| Formula | Space group | System | Theory | Remark | Result |
|---|---|---|---|---|---|
| In₂Te₂S | P1̄, #2 | In and Te on each other's sites, charge: 0 | ML-r2SCAN+rVV10 | - | site-exchange energy for two neighboring atoms 2.72 eV |
| Zr6CdSiBr4Cl15 | Pc | (010) surface | an ML model of the study of adsorption in HSE06+D4 (starting from r2SCAN's structures) | - | E_ads of H₂O (HSE06+D4) -0.85 eV |
| BaSn | Cmcm | - | ML-DFT-r2SCAN | - | resistivity ρ at 300 K 65 μΩ cm |
| (010)-oriented CsAuUTe₃ surface | Cmcm, #63 | - | ML-r2SCAN+rVV10 | - | E_surf 0.33 J m⁻² |
| Sr | Fm-3m | neutral Sr vacancy, Sr-rich | ML-DFT-r2SCAN | - | E_form 1.14 eV |
| CsAuScF10 | P3 | - | ML-DFT-HSE06 | - | predicted band gap 2.71 eV |
| cadmium telluride (100) on Nb₅B₆(010) | - | - | ML-r2SCAN+rVV10 | this method failed a lab check | W_sep 2.42 J m⁻² |
| amorphous silicon yttrium boron magnesium oxynitride (Si0.61Y0.14B0.13Mg0.12O1.313N0.288) | - | - | ML-r2SCAN+rVV10 | a learned potential made the glass | Young's modulus 94 GPa |
| Na₂ZnSiSe₄ | I4̄2m, #121 | - | ML-DFT-HSE06 | - | predicted band gap 2.80 eV |
| a-Ta₀.₇Y₀.₃O₂.₂ gate dielectric on germanium | - | - | ML-r2SCAN with hybrid band edges | a learned potential made the glass; this method failed a lab check | electron barrier from the semiconductor into the insulator 2.00 eV |
| chromium dioxide (100) on ditantalum boride (101), coincidence cell 2 | - | - | ML-r2SCAN+rVV10 | this method failed a lab check | W_sep 4.39 J m⁻² |
| Mg₃UHf₂O₉ | P3̄m1, #164 | - | ML-r2SCAN+U | - | electron band mass 3.3 m_0 |